Estimates, from a fitted model

Columns: ML-estimated transverse speed of sound [km/sec]; ML-estimated highest Raman-active frequency [cm⁻¹]; ML-estimated thermal conductivity k [W/(m K)]; ML-estimated T_m [K]
AsTe3Y: 1.8 210 1.0 1129
MgH6Mo4O16: 2.5 2100 2.0 780
Lu2Mg3O12Si3: 3.9 1000 4.1 2021
AgAsO6Tb2: 2.6 820 1.7 1614
CoI3 (C2/m): 1.3 230 1.1 555
MnNb4P: 3.5 390 9 2110
Ca0.9Ni0.1F2: 3.5 430 4.3 1542
Ba0.42Ni4Sb11.14Sn0.86: 2.4 220 13 1060